Within ML-r²SCAN+U, NiSrF4 in C2/c, no. 15 is found to have a hole mass of 16.7 m_0. The (10-10) face of Sc3S2 in P63/mmc, no. 194 was studied in ML-r²SCAN+rVV10, where its E_vac − E_F equals 3.45 eV. Within ML-HSE06 with spin–orbit coupling, In0.5Al0.25Ga0.25As/Al0.0625Ga0.9375As0.0625Sb0.9375 on In0.5Al0.5As(001) (remark: this method failed a lab check) is found to have a conduction band lineup (Al0.0625Ga0.9375As0.0625Sb0.9375 measured from In0.5Al0.25Ga0.25As) of 0.61 eV. Within ML-r²SCAN+rVV10, Zr(0001)/MoTe2 monolayer is found to have a work of adhesion W_adh for rigid separation of 1.67 J m-2. the GaAs–Ga0.125Al0.875P heterointerface, coherently strained to (001)-oriented In0.1875Ga0.8125P was studied in ML-HSE06 with spin–orbit coupling (remark: this method failed a lab check), where its conduction band lineup (Al0.875Ga0.125P measured from GaAs) equals -0.42 eV. The O_P defect in Cd3P2 in R-3, no. 148 (at the chemical potential limit most favorable to the defect) was studied in ML-r²SCAN with HSE06 band edges (remark: further charges may be stable), where its formation energy with the Fermi level at midgap equals 1.03 eV. Within ML-r²SCAN+D3, non-crystalline Ge3As39Se58 (remark: a learned potential made the glass) is found to have a ΔE_f of -0.04 eV/atom. Within ML-r2SCAN, VNiRuGe in I-4m2, no. 119 is found to have a bulk elastic modulus of 229 GPa. non-crystalline Ge31Sb13Te23Se33 was studied in ML-r²SCAN+D3 (remark: a learned potential made the glass), where its estimated bandgap energy with band tails omitted equals 1.23 eV. R-3m NaRhO2(0001) on I4/mcm SrS2(001), fit 2 was studied in ML-r²SCAN+rVV10 (remark: this method failed a lab check), where its work of separation (WoS) equals 0.75 J m-2. Interstitial Ru in GeB3 in P-4m2 was studied in an ML model of the study of a defect (r²SCAN, against HSE06's band edges) (remark: further charges may be stable), where its defect formation energy (DFE) with E_F at the center of the band gap, under defect-favoring growth conditions equals 4.04 eV. K3HSe2O8 in P-31m, no. 162 was studied in ML-HSE06, where its electronic contribution to the dielectric constant equals 2.36.